Estimated by a model fitted to DFT

InP (indium phosphide), Reᵢ migration, q=+1; ML-HSE; migration barrier 1.26 eV
wurtzite beryllium oxide in P6₃mc, Tiᵢ migration, q=+3; ML-HSE; migration barrier 2.14 eV
HfZrO4 in Pc, Hf on Zr's site next to La on Hf's site, an ordered alloy; estimated HSE; E_bind for (Hf(Zr)–La(Hf))′′′ formed from Hf(Zr)′′ + La(Hf)′ (positive if bound) 0.03 eV
YOF in R-3m, Cd migration by the vacancy mechanism, rhombohedral, on Y's site, paired with a vacancy of Y, charge -4; surrogate r²SCAN; migration barrier 2.75 eV
AlAs (aluminum arsenide), Luᵢ migration, q=+3; surrogate HSE; migration barrier 1.69 eV
anatase TiO2 in I41/amd, Be on Ti's site next to F on O's site; ML-HSE; E_bind for (Be(Ti)–F(O))• formed from Be(Ti)× + F(O)• (positive if bound) 0.44 eV
low quartz (silica), Si-site C adjacent to N in an interstitial position; ML-HSE (remark: shallow levels aren't counted); transition level ε(1+/0) measured from the VBM 3.21 eV
tetragonal strontium titanate, Ti-site La adjacent to Ti-site Mo; ML-estimated HSE; E_bind for neutral defects (positive if bound) 2.45 eV